Surrogate-model predictions

## Pm-3m ScPt3(111) on Pm-3m LaMg(100)
ML-predicted r2SCAN+rVV10 results
work of separation (WoS): 3.25 J m-2

## HfH2(101) with a NiSi(111) overlayer
ML-predicted r2SCAN+rVV10 results
work of separation (WoS): 3.07 J m-2

## Li(110) with a TaSi2(0001) overlayer
ML-predicted r2SCAN+rVV10 results
work of separation (WoS): 2.05 J m-2

## Fe(110)/CoO-terminated delafossite-structured PtCoO2(01−11)
ML-predicted r2SCAN+rVV10 results
remark: this method has passed no lab check, and failed one on pairs that react
interfacial cleavage energy: 3.23 J m-2

## GeSb2Te4(0001) with a TiN(100) overlayer
ML-predicted r2SCAN+rVV10 results
remark: this method failed a lab check: work of separation
work of separation (WoS): 0.6 J m-2

## BiTi8O7(010) with a Li(110) overlayer
ML-predicted r2SCAN+rVV10 results
work of separation (WoS): 1.57 J m-2

## NiSi2(110) with a NbAu2(10-10) overlayer
ML-predicted r2SCAN+rVV10 results
work of separation (WoS): 3.52 J m-2

## Ni(111)/ζ-Fe2N-structured Mo2C(111)
ML-predicted r2SCAN+rVV10 results
remark: this method has passed no lab check, and failed one on pairs that react
interfacial cleavage energy: 3.59 J m-2

## TiAlN2(001) [rock salt (100)] with a LaRh(010) overlayer
ML-predicted r2SCAN+rVV10 results
work of separation (WoS): 2.12 J m-2

## TaAs(001) with an AuSn(10-10) overlayer
ML-predicted r2SCAN+rVV10 results
work of separation (WoS): 2.76 J m-2

## V5Si3(101) with a ThIr5(0001) overlayer
ML-predicted r2SCAN+rVV10 results
work of separation (WoS): 6 J m-2

## LiPd(10-10) with an Ir3Ge7(100) overlayer
ML-predicted r2SCAN+rVV10 results
work of separation (WoS): 3.01 J m-2